Predictions of a model fitted to DFT (not calculations).

Q: What does ML-DFT (r2SCAN) give for Sc$_{5}$ZrPd$_{4}$ [P4/mmm]?
A: The interband ε2 (5 eV) is 11.

Task: estimate the ML-DFT (r2SCAN) result for La$_{5}$Y$_{4}$Mg$_{2}$Al$_{4}$In$_{5}$ [P4mm].
Answer: interband ε2 (5 eV) 6.4